Machine-learning estimates, not calculations

formula, space group, system, functional, result
monoclinic HfO2, P21/c, Li on Hf's site next to interstitial H, ML-predicted hybrid DFT (HSE06), "E_bind (Li_Hf[3−] + H_i[−] -> (Li_Hf-H_i)[4−], > 0 is attractive) -0.28 eV"
2H-WS2, -, pair made of an interstitial Co atom and an interstitial Be atom, ML-hybrid DFT (HSE06), "E_bind (Fermi level in the middle of the gap, > 0 is attractive) 0.04 eV"
baddeleyite (ZrO2), -, pair made of an interstitial Cl atom and N at the O position, ML-hybrid DFT (HSE06), "E_bind (N_O[−] + Cl_i[+] -> (N_O-Cl_i)[0], > 0 is attractive) 0.91 eV"
wurtzite AlN, -, pair made of Mo at the Al position and In at the Al position, ML-estimated hybrid DFT (HSE06), "E_bind (In_Al[0] + Mo_Al[+] -> (In_Al-Mo_Al)[+], > 0 is attractive) 0 eV"
alpha-BeO, -, pair made of Li at the Be position and As at the O position, ML-hybrid DFT (HSE06), "E_bind (neutral pair from neutral constituents, > 0 is attractive) 3.11 eV"
diamond cubic Si, No. 227, pair made of an interstitial C atom and substitutional Cl, ML-hybrid DFT (HSE06), "E_bind (Cl_Si[0] + C_i[0] -> (Cl_Si-C_i)[0], > 0 is attractive) 2.83 eV"
4H-SiC, P63mc, Ga on C's site next to a vacancy of C, ML-hybrid DFT (HSE06), "E_bind (Fermi level at the conduction band minimum, > 0 is attractive) 0.73 eV"
wurtzite GaN, No. 186, pair made of an interstitial Fe atom and Ge at the Ga position, ML-predicted hybrid DFT (HSE06), "E_bind (Ge_Ga[+] + Fe_i[0] -> (Ge_Ga-Fe_i)[+], > 0 is attractive) 0.02 eV"
rutile TiO2, No. 136, pair made of an interstitial K atom and In at the Ti position, ML-predicted hybrid DFT (HSE06), "E_bind (neutral pair from neutral constituents, > 0 is attractive) 3.17 eV"
quartz-type GeO2, -, pair made of an O vacancy and Sc at the Ge position, surrogate hybrid DFT (HSE06), "E_bind (Fermi level at the host's own trapped hole's level, > 0 is attractive) 0.43 eV"
monoclinic Ga2O3, -, pair made of Ca at the Ga position and B at the Ga position, ML-estimated hybrid DFT (HSE06), "E_bind (neutral pair from neutral constituents, > 0 is attractive) 0.91 eV"
cubic BN, -, pair made of Na at the B position and La at the B position, estimated hybrid DFT (HSE06), "E_bind (La_B[+] + Na_B[+] -> (La_B-Na_B)[2+], > 0 is attractive) 1.87 eV"
InGaZnO4, P2/m, "Ag on Zn's site next to Hf on In's site, an ordered alloy", ML-estimated hybrid DFT (HSE06), "E_bind (neutral pair from neutral constituents, > 0 is attractive) 2.46 eV"
GaSb-I, -, pair made of W at the Ga position and Br at the Sb position, ML-predicted hybrid DFT (HSE06), "E_bind (Br_Sb[+] + W_Ga[+] -> (Br_Sb-W_Ga)[2+], > 0 is attractive) 0.35 eV"
alpha-quartz SiO2, -, pair made of an interstitial Li atom and Cd at the Si position, surrogate hybrid DFT (HSE06), "E_bind (neutral pair from neutral constituents, > 0 is attractive) 7.42 eV"
alpha-Al2O3, No. 167, pair made of Si at the Al position and P at the O position, ML-estimated hybrid DFT (HSE06), "E_bind (P_O[5+] + Si_Al[+] -> (P_O-Si_Al)[6+], > 0 is attractive) -1.24 eV"
ZrSiO4, I41/amd, Li on Zr's site next to a vacancy of Zr, surrogate hybrid DFT (HSE06), "E_bind (Li_Zr[2−] + V_Zr[2−] -> (Li_Zr-V_Zr)[4−], > 0 is attractive) 0.02 eV"
ordered Hf0.5Zr0.5O2, No. 7, "pair made of an O interstitial and Mg at the Hf position, an ordered alloy", estimated hybrid DFT (HSE06), "E_bind (Fermi level at the conduction band minimum, > 0 is attractive) -0.12 eV"
zincblende Si0.5Ge0.5, -, "pair made of an interstitial F atom and Pt at the Si position, an ordered alloy", ML-predicted hybrid DFT (HSE06), "E_bind (Pt_Si[0] + F_i[+] -> (Pt_Si-F_i)[+], > 0 is attractive) 0.49 eV"
sphalerite-type CdTe, -, pair made of an interstitial Na atom and Mn at the Cd position, ML-predicted hybrid DFT (HSE06), "E_bind (Fermi level at the conduction band minimum, > 0 is attractive) 0.47 eV"
sphalerite (ZnS), -, pair made of an interstitial Li atom and Li at the Zn position, ML-predicted hybrid DFT (HSE06), "E_bind (Li_Zn[−] + Li_i[+] -> (Li_Zn-Li_i)[0], > 0 is attractive) 0.79 eV"
fluorite CeO2, -, pair made of Nb at the Ce position and C at the O position, estimated hybrid DFT (HSE06), "E_bind (C_O[4+] + Nb_Ce[+] -> (C_O-Nb_Ce)[5+], > 0 is attractive) 0.78 eV"
bixbyite In2O3, Ia-3, Na on In's site next to Sn on In's site, ML-predicted hybrid DFT (HSE06), "E_bind (neutral pair from neutral constituents, > 0 is attractive) 2.4 eV"
sinoite (Si2N2O), -, pair made of a Si vacancy and As at the Si position, ML-hybrid DFT (HSE06), "E_bind (Fermi level in the middle of the gap, > 0 is attractive) 2.34 eV"